As3ScSe6 [P21/m] | ML-r2SCAN+rVV10 | predicted VBM–CBM gap: 0.55 eV
Sc17Ga23Fe12 [Im-3m] | ML-GGA-PBEsol | resistivity ρ at 300 K: 129 μΩ-cm
Fm-3m PtIn2 (110)/P6_3mc InN (10-10) interface | ML-r2SCAN+rVV10 with HSE06 band edges (remark: this method failed a lab check) | n-type barrier height: -0.57 eV
Zn0.6875Mg0.3125O/AlN heterojunction (substrate: ZnO(0001)) | ML-HSE06 with spin–orbit coupling (remark: this method failed a lab check) | valence band offset (Mg0.3125Zn0.6875O relative to AlN): 0.19 eV
VHS2 [R3m] | ML-r2SCAN+rVV10 | hole effective mass m_h*: 1.34 m0
Nd(IO4)3 [P6_3/m], (10-10) facet, from the bulk band edges | ML-HSE (remark: 4f levels left out) | ionisation energy: 10.14 eV
Al0.875Ga0.125P0.8125Sb0.1875/Al0.5625Ga0.4375As0.8125P0.1875 on GaP(001) | ML-HSE06 with spin–orbit coupling (remark: this method failed a lab check) | valence band offset (Al0.875Ga0.125P0.8125Sb0.1875 relative to Al0.5625Ga0.4375As0.8125P0.1875): -0.05 eV
Li2SbSe3 [P-1], (01-1) surface | ML-r2SCAN+rVV10 | surface formation energy: 0.28 J/m2